Machine-learning estimates, not calculations

[estimated r2SCAN] InP (F-43m), Cr migration by the interstitial mechanism, zinc-blende, charge +2: migration barrier = 0.98 eV
[ML-predicted HSE06] C (Fd-3m), N on C's site next to interstitial N (remark: shallow levels aren't counted): transition level below conduction band (0/-1) = 0.4 eV